Estimated by a model fitted to DFT

When P6_3/mmc Zr3Al3C5(0001) on a Pm-3m Cu3Au(111) substrate is calculated with ML-r²SCAN+rVV10, the work of interfacial separation is 2.69 J m⁻².
We ran ML-r²SCAN+rVV10 on Cmcm VB(001) on a R-3m TlBiS2(0001) substrate (remark: this method failed a lab check: work of separation) and found that its work of interfacial separation is 0.75 J m⁻².
We ran ML-r²SCAN+rVV10 on the Ca(111)/HfN(001) (rock salt structure) interface (remark: this method has passed no lab check, and failed one on pairs that react) and found that its work of separation (WoS) is 1.45 J m⁻².
When P63/mmc NbSe2(0001) on P-31c Ti3O(10-10) is calculated with ML-r²SCAN+rVV10, the work of interfacial separation is 2.41 J m⁻².
When P213 RhSi(111) on R-3 CrGeTe3(0001) is calculated with ML-r²SCAN+rVV10 (remark: this method failed a lab check: work of separation), the work of interfacial separation is 1.55 J m⁻².
When Fd-3m ScNi2(111) on P63/mmc TiSe(10-10) is calculated with ML-r²SCAN+rVV10, the work of interfacial separation is 2.34 J m⁻².
When P4_2/mnm IrO2(110) on a F-43m CdTe(110) substrate is calculated with ML-r²SCAN+rVV10 (remark: this method failed a lab check: work of separation), the work of interfacial separation is 1.41 J m⁻².
We ran ML-r²SCAN+rVV10 on P4/mmm CuAu(110) on a Fm-3m NaBr(110) substrate (remark: this method failed a lab check: work of separation) and found that its work of interfacial separation is 0.63 J m⁻².
We ran ML-r²SCAN+rVV10 on P6/mmm TaB2(10-11) on a P-3m1 CaMg2Bi2(0001) substrate (remark: this method failed a lab check: work of separation) and found that its work of interfacial separation is 1.32 J m⁻².
We ran ML-r²SCAN+rVV10 on P4/mmm Ba2Nb5O9(001) on a C2/m Ga2O3(100) substrate (remark: this method failed a lab check: work of separation) and found that its work of interfacial separation is 1.65 J m⁻².
When Al(001) on PdCoO2(01−12) (delafossite structure) is calculated with ML-r²SCAN+rVV10 (remark: this method has passed no lab check, and failed one on pairs that react), the work of separation (WoS) is 2.81 J m⁻².
We ran ML-r²SCAN+rVV10 on C2/m Ni3Sn4(001) on a Pm-3m Mg3NF3(100) substrate (remark: this method failed a lab check: work of separation) and found that its work of interfacial separation is 1 J m⁻².